Provenance: each value below was estimated by a machine-learned model emulating the named method, and none was calculated or measured. Some random noise has been added.

When the Ir(111)-on-TiN(110) interface carrying a sheet density of 6.3e14 F atoms per cm² (remark: this method has passed no lab check, and failed one on pairs that react) is treated with ML-r2SCAN+rVV10, the relaxed work of separation is 0.47 J/m2.
The short answer is that the ML-r2SCAN meta-GGA interfacial work of separation (both surfaces relaxed, impurity retained by the one that binds it more strongly) for YB<sub>2</sub>(10-11) covered first with B at a coverage of 0.12 ML and then with RuAl(110) (remark: not checked against measurements) is 3.4 J/m2.
The table lists the ML-r2SCAN+rVV10 relaxed interfacial work of separation for Mo(110) in contact with Na<sub>2</sub>O(111) across an interface containing an amount of Mg equivalent to 1/4 ML (remark: this method failed a lab check: a work of adhesion's change between two substrates) as 1.6 J/m2.
The separation energy per unit area (after relaxation, impurity kept on the side that minimizes the energy) for W(110) on MoN(10-11) with S at 11.6 atoms per nm² between them (remark: not checked against measurements), according to ML-r2SCAN meta-GGA, is about 0.83 J/m2.
The impurity-modified work of separation obtained with ML-r2SCAN+rVV10 for Ag(111)/rutile-structured GeO<sub>2</sub>(101) with 6.5 F atoms per square nanometre between film and substrate (remark: this method failed a lab check: a work of adhesion's change between two substrates) is about 2.1 J/m2.
In the ML-r2SCAN+rVV10 description of Cu(111) on Sc-terminated ScB<sub>2</sub>(0001) with H at a coverage of 0.43 ML trapped beneath the film (remark: this method has passed no lab check, and failed one on pairs that react), the work of separation after relaxation is 2.44 J/m2.
ML-r2SCAN+rVV10 predicts the film-substrate work of separation (including relaxation, with the impurity remaining on the surface where it is more stable) for B-terminated W<sub>2</sub>B(001) covered first with S at a dose of 9.7e14 cm^-2 and then with Au(111) (remark: this method has passed no lab check, and failed one on pairs that react) to be 0.4 J/m2.
Note on Au(001) on Li<sub>2</sub>SiO<sub>3</sub>(100) with 4.0e14 atoms/cm² of B trapped beneath the film (remark: not checked against measurements): work of adhesion (energy per area to part the interface into relaxed surfaces, leaving the impurity where the energy is lower) with ML-r2SCAN meta-GGA is about 0.40 J/m2.
If ML-r2SCAN+rVV10 is used for the interface between Ni(001) and zinc blende-structured SiC(110) containing N at a coverage of 0.56 ML (remark: this method failed its lab check), the resulting relaxed separation work is 2.35 J/m2.
